A fitted model's guesses for real and hypothetical materials (not first-principles results):

tetragonal TmNi2Si2 (thulium nickel silicide) (No. 139), (103) facet; ML-DFT (r2SCAN); tensile surface stress averaged over directions 0.67 N/m
IrAgGa$_2$ (No. 65); ML-DFT (r2SCAN); resistivity times mean free path along worst axis 31.9 ×10⁻¹⁶ Ω m²